| formula | theory | remark | electron barrier [eV] |
|---|---|---|---|
| interface between ErGa2 and GaN(10-10) | ML-r²SCAN with HSE06 band edges | this method failed a lab check; 4f levels left out | 0.8 |
| YIn on Si(001), with segregated Cl | ML-r²SCAN with HSE06 band edges | this method failed a lab check | 0.2 |
| interface between ZrRuSi and 3C-SiC(110) | ML-r²SCAN with HSE06 band edges | this method failed a lab check | 0.5 |
| interface between V2Ga5 and AlSb(001) | ML-r²SCAN with HSE06 band edges | this method failed a lab check | 1.0 |
| interface between Ti3Pd5 and 4H-SiC(0001) | ML-r²SCAN with HSE06 band edges | this method failed a lab check | 1.4 |
| interface between TaV2 and Si(100), with segregated Pt | ML-r²SCAN with HSE06 band edges | this method failed a lab check | 0.6 |
| interface between ErZn12 and AlAs(001) | ML-r²SCAN with HSE06 band edges | this method failed a lab check; 4f levels left out | 0.8 |
| interface between YGa and AlGaAs2(110) | ML-r²SCAN with HSE06 band edges | this method failed a lab check | 0.7 |
| interface between PdH and GaAs(100) | ML-r²SCAN with HSE06 band edges | this method failed a lab check | 0.7 |
| interface between V3Sb and α-Ga2O3(0001) | ML-r²SCAN with HSE06 band edges | this method failed a lab check | 0.5 |
| interface between TiPt8 and c-BN(001) | ML-r²SCAN with HSE06 band edges | this method failed a lab check | 3.5 |
| Ni2B on N-terminated diamond(110) | ML-r²SCAN with HSE06 band edges | this method failed a lab check | 2.3 |
| interface between ErH2 and SiGe(100) | ML-r²SCAN with HSE06 band edges | this method failed a lab check; 4f levels left out | 0.3 |
| interface between AuPb2 and Si(100), with segregated O | ML-r²SCAN with HSE06 band edges | this method failed a lab check | 0.7 |
| interface between TiAl3 and Ga2AsSb(001) | ML-r²SCAN with HSE06 band edges | this method failed a lab check | 0.0 |
| Mg5Ga2 on AlSb(001) | ML-r²SCAN with HSE06 band edges | this method failed a lab check | 0.8 |